{"formula": "Rh (110)/ZrSe₃ monolayer", "xc": "ML-r2SCAN+rVV10 with HSE06 band edges", "remark": "this method failed a lab check", "electron barrier [eV]": 0.3}
{"formula": "NiSi₂ (110)/PdS₂ monolayer", "xc": "ML-r2SCAN+rVV10 with HSE06 band edges", "remark": "this method failed a lab check", "electron barrier [eV]": 0.7}
{"formula": "Co (101̄0)/ZrS₂ monolayer", "xc": "ML-r2SCAN+rVV10 with HSE06 band edges", "remark": "this method failed a lab check", "electron barrier [eV]": 0.5}
{"formula": "Bi (011̄2)/MoSe₂ monolayer", "xc": "ML-r2SCAN+rVV10 with HSE06 band edges", "remark": "this method failed a lab check", "electron barrier [eV]": 0.6}
{"formula": "TaC (100)/WS₂ monolayer", "xc": "ML-r2SCAN+rVV10 with HSE06 band edges", "remark": "this method failed a lab check", "electron barrier [eV]": 0.2}
{"formula": "PtTe/antimonene monolayer", "xc": "ML-r2SCAN+rVV10 with HSE06 band edges", "remark": "this method failed a lab check", "electron barrier [eV]": 1.1}
{"formula": "Td-WTe₂/MoTe₂ monolayer", "xc": "ML-r2SCAN+rVV10 with HSE06 band edges", "remark": "this method failed a lab check", "electron barrier [eV]": 1.0}
{"formula": "IrTe₂/PdSe₂ monolayer", "xc": "ML-r2SCAN+rVV10 with HSE06 band edges", "remark": "this method failed a lab check", "electron barrier [eV]": 1.2}
{"formula": "monolayer WSSe (S side down) on Rh(110)", "xc": "ML-r2SCAN+rVV10 with HSE06 band edges", "remark": "this method failed a lab check", "electron barrier [eV]": 0.8}
{"formula": "ZrN (100)/ZrSe₂ monolayer", "xc": "ML-r2SCAN+rVV10 with HSE06 band edges", "remark": "this method failed a lab check", "electron barrier [eV]": 0.2}
{"formula": "Pt (110)/phosphorene monolayer", "xc": "ML-r2SCAN+rVV10 with HSE06 band edges", "remark": "this method failed a lab check", "electron barrier [eV]": 0.4}
{"formula": "Ti₂CCl₂/WSSe monolayer (S side down)", "xc": "ML-r2SCAN+rVV10 with HSE06 band edges", "remark": "this method failed a lab check", "electron barrier [eV]": 0.7}
{"formula": "monolayer PtTe2 on PdBi2", "xc": "ML-r2SCAN+rVV10 with HSE06 band edges", "remark": "this method failed a lab check", "electron barrier [eV]": 0.5}
{"formula": "Bi (011̄2)/GaTe monolayer", "xc": "ML-r2SCAN+rVV10 with HSE06 band edges", "remark": "this method failed a lab check", "electron barrier [eV]": 0.6}
{"formula": "IrO₂ (110)/MoSi₂N₄ monolayer", "xc": "ML-r2SCAN+rVV10 with HSE06 band edges", "remark": "this method failed a lab check", "electron barrier [eV]": 1.6}
{"formula": "ZrTe₂/ZrNCl monolayer", "xc": "ML-r2SCAN+rVV10 with HSE06 band edges", "remark": "this method failed a lab check", "electron barrier [eV]": 0.4}
{"formula": "TiSe₂/WSi₂N₄ monolayer", "xc": "ML-r2SCAN+rVV10 with HSE06 band edges", "remark": "this method failed a lab check", "electron barrier [eV]": 2.3}
{"formula": "Re (101̄0)/Bi₂Te₃ monolayer", "xc": "ML-r2SCAN+rVV10 with HSE06 band edges", "remark": "this method failed a lab check", "electron barrier [eV]": -0.5}
{"formula": "Pt (111)/WSi₂N₄ monolayer", "xc": "ML-r2SCAN+rVV10 with HSE06 band edges", "remark": "this method failed a lab check", "electron barrier [eV]": 2.0}
{"formula": "monolayer BiOCl on graphite", "xc": "ML-r2SCAN+rVV10 with HSE06 band edges", "remark": "this method failed a lab check", "electron barrier [eV]": 0.0}
{"formula": "Pt (110)/GeS monolayer", "xc": "ML-r2SCAN+rVV10 with HSE06 band edges", "remark": "this method failed a lab check", "electron barrier [eV]": 1.0}
{"formula": "VS₂/PtTe₂ monolayer", "xc": "ML-r2SCAN+rVV10 with HSE06 band edges", "remark": "this method failed a lab check", "electron barrier [eV]": 0.9}
{"formula": "monolayer HfS2 on Rh(111)", "xc": "ML-r2SCAN+rVV10 with HSE06 band edges", "remark": "this method failed a lab check", "electron barrier [eV]": 0.6}
{"formula": "Cu (111)/HfSe₂ monolayer", "xc": "ML-r2SCAN+rVV10 with HSE06 band edges", "remark": "this method failed a lab check", "electron barrier [eV]": 0.2}
{"formula": "Sn (101)/HfSe₂ monolayer", "xc": "ML-r2SCAN+rVV10 with HSE06 band edges", "remark": "this method failed a lab check", "electron barrier [eV]": 0.2}
{"formula": "Y (101̄0)/Bi₂Se₃ monolayer", "xc": "ML-r2SCAN+rVV10 with HSE06 band edges", "remark": "this method failed a lab check", "electron barrier [eV]": -0.5}
{"formula": "monolayer ZrNCl on Nb(100)", "xc": "ML-r2SCAN+rVV10 with HSE06 band edges", "remark": "this method failed a lab check", "electron barrier [eV]": -0.2}
{"formula": "monolayer PtSe2 on ZrN(100)", "xc": "ML-r2SCAN+rVV10 with HSE06 band edges", "remark": "this method failed a lab check", "electron barrier [eV]": 0.7}
{"formula": "monolayer InSe on VTe2", "xc": "ML-r2SCAN+rVV10 with HSE06 band edges", "remark": "this method failed a lab check", "electron barrier [eV]": 0.8}
{"formula": "TiTe₂/PbI₂ monolayer", "xc": "ML-r2SCAN+rVV10 with HSE06 band edges", "remark": "this method failed a lab check", "electron barrier [eV]": 0.8}
{"formula": "Pt (111)/TiS₃ monolayer", "xc": "ML-r2SCAN+rVV10 with HSE06 band edges", "remark": "this method failed a lab check", "electron barrier [eV]": 0.2}
{"formula": "Rh (110)/MoSe₂ monolayer", "xc": "ML-r2SCAN+rVV10 with HSE06 band edges", "remark": "this method failed a lab check", "electron barrier [eV]": 0.9}